LaVOS2 in C2/m by ML-r2SCAN+U (remark: without LO-TO splitting) -> top zone-centre optical mode 530 cm⁻¹
monoclinic strontium chromium oxide (Sr4Cr3O9) in C2 by ML-r2SCAN+U (remark: without LO-TO splitting) -> top zone-centre optical mode 725 cm⁻¹
rhombohedral BaZr4(AsO4)6 in R-3 by ML-r2SCAN (remark: without LO-TO splitting) -> top zone-centre optical mode 1007 cm⁻¹
Bi3FeO6 in P21/c by ML-r2SCAN (remark: without LO-TO splitting) -> top zone-centre optical mode 577 cm⁻¹
TlAs3O8 in P-3 by ML-HSE06 (remark: without LO-TO splitting) -> top zone-centre optical mode 990 cm⁻¹
tetragonal sodium cadmium vanadium oxide (NaCd4V3O12) in I-42d by ML-r2SCAN (remark: without LO-TO splitting) -> top zone-centre optical mode 898 cm⁻¹
rhombohedral zinc molybdenum oxide (Zn3MoO6) in R-3 by ML-r2SCAN+rVV10 (remark: without LO-TO splitting) -> top zone-centre optical mode 804 cm⁻¹
monoclinic gadolinium calcium aluminum oxide (GdCaAl5O10) in P2_1/c by ML-r2SCAN (remark: without LO-TO splitting) -> top zone-centre optical mode 963 cm⁻¹
orthorhombic MgSi2B12 in Cmc2_1 by ML-r2SCAN (remark: without LO-TO splitting) -> top zone-centre optical mode 1026 cm⁻¹
monoclinic sodium manganese ruthenium oxide (Na3MnRuO6) in P2/c by ML-r2SCAN (remark: without LO-TO splitting) -> top zone-centre optical mode 710 cm⁻¹
CoPd3Si4 in P21/m by ML-r2SCAN (remark: without LO-TO splitting) -> top zone-centre optical mode 419 cm⁻¹
hexagonal intermetallic CrCo3 in P-6m2 by ML-r2SCAN (remark: without LO-TO splitting) -> top zone-centre optical mode 286 cm⁻¹
tetragonal intermetallic Ca7Y4Ni10Pt in I4mm by ML-r2SCAN (remark: without LO-TO splitting) -> top zone-centre optical mode 245 cm⁻¹
BeZn3H4Br4 in P-1 by ML-r2SCAN (remark: without LO-TO splitting) -> top zone-centre optical mode 2369 cm⁻¹
orthorhombic molybdenum ruthenium phosphide (MoRu2P12) in Ibam by ML-r2SCAN (remark: without LO-TO splitting) -> top zone-centre optical mode 516 cm⁻¹
tetragonal barium strontium chromium oxide (BaSr2CrO5) in I4/mcm by ML-r2SCAN+U (remark: without LO-TO splitting) -> top zone-centre optical mode 790 cm⁻¹